Estimated by a model fitted to DFT

cubic RuAl(110)/orthorhombic SrCaGe(001) interface
functional: ML-r2SCAN+rVV10
remark: this method failed a lab check: work of separation
interface separation energy: 1.97 J m-2

P4/mmm NbIr(100) on Fm-3m PbS(100)
functional: ML-r2SCAN+rVV10
remark: this method failed a lab check: work of separation
interface separation energy: 2.38 J m-2